# Values estimated by a neural network for real and hypothetical materials (not first-principles results)

Ba2CeThAl2N14(211) surface (P2/m, No. 10), from the bulk band edges; ML-HSE06; ionisation energy 4.46 eV
BaSr3Co4C8O24 (R-3c, No. 167); ML-r²SCAN+U, with HSE06's ε∞; low-frequency dielectric constant 8.8
ordered Mg0.2Zn0.8S(100) surface (I-4m2, No. 119), from the bulk band edges; ML-HSE06; ionisation energy 6.82 eV
Hf3Al7Cu7BRu7 (Cmm2, No. 35); ML-HSE06; estimated band gap 0.00 eV
amorphous silicon aluminum calcium oxynitride (Si0.64Al0.24Ca0.12O1.012N0.499); ML-r²SCAN+rVV10 (remark: a learned potential made the glass); energy of formation -2.40 eV per atom
Ni4Pb3Sn (I4/mmm, No. 139); ML-r²SCAN; estimated band gap 0.00 eV
K6ZnBi5 (Pmmn, No. 59); ML-r²SCAN; modulus of elasticity in shear 7.6 GPa
BaPd2GeSi (Cc, No. 9); ML-r²SCAN; modulus of elasticity in shear 29.8 GPa
Li4Mn3NF11(021) surface (P1, No. 1); ML-r²SCAN+U; E_surf 0.44 J/m2
Sb(0001)/TiAl-terminated antiperovskite-structured Ti3AlN(001); ML-r²SCAN+rVV10 (remark: this method failed a lab check); interface separation energy 1.43 J/m2
Mg14Ga7Sn18Ir36 (I4mm, No. 107); ML-r²SCAN; E_form -0.39 eV per atom
CsCdAlTe3(203) surface (C222_1, No. 20), from the bulk band edges; ML-r²SCAN+rVV10; ionisation energy 5.06 eV